Machine-learning estimates, not calculations

4H-CSi (space group P6$_{3}$mc, #186), beryllium-fluorine pair ($\mathrm{Be_{C}}$–$\mathrm{F_{Si}}$) by estimated HSE => binding energy (isolated defects minus complex) for $\mathrm{Be_{C}}$ (q = -2) + $\mathrm{F_{Si}}$ (q = +1) -> ($\mathrm{Be_{C}}$–$\mathrm{F_{Si}}$) (q = -1) 3.76 eV